Machine-learning estimates, not calculations

GeO2 (space group P3121), As migration by the interstitial mechanism, α-quartz, charge +1 | estimated r2SCAN | migration barrier 0.9 eV
Al2O3 (space group R-3c), Mn migration by the vacancy mechanism, corundum, on Al's site, paired with a vacancy of Al, charge +1 | ML-estimated r2SCAN | migration barrier 2.88 eV
rhombohedral yttrium oxyfluoride (space group #166), interstitial W (Wᵢ) diffusion, charge state +2 | ML-estimated r2SCAN | migration barrier 1.95 eV
LaAlO3 (space group R-3c), H migration by the interstitial mechanism, rhombohedral, charge +1 | ML-r2SCAN | migration barrier 0.81 eV
ordered crystalline IGZO (space group #10), interstitial Ta (Taᵢ) diffusion, charge state +1 | ML-predicted r2SCAN | migration barrier 0.96 eV
zircon-type ZrSiO₄ (space group #141), interstitial S (Sᵢ) diffusion, charge state -2 | ML-estimated HSE06 | migration barrier 0.35 eV
zircon-type hafnium silicate (space group #141), interstitial Ag (Agᵢ) diffusion, charge state +2 | surrogate r2SCAN | migration barrier 0.27 eV
GaP (space group F-43m), S migration by the interstitial mechanism, zinc-blende, charge +2 | estimated HSE06 | migration barrier 1.48 eV
orthorhombic yttrium fluoride (space group #62), interstitial N (Nᵢ) diffusion, charge state -1 | ML-predicted r2SCAN | migration barrier 0.8 eV
tetragonal strontium titanate (space group #140), interstitial Mo (Moᵢ) diffusion, charge state +2 | estimated HSE06 | migration barrier 1.77 eV
monoclinic zirconia (space group #14), interstitial vanadium diffusion, charge state +2 | ML-predicted r2SCAN | migration barrier 2.71 eV
bulk 2H-tungsten disulfide (space group #194), interstitial Be (Beᵢ) diffusion, charge state +2 | ML-estimated r2SCAN | migration barrier 0.65 eV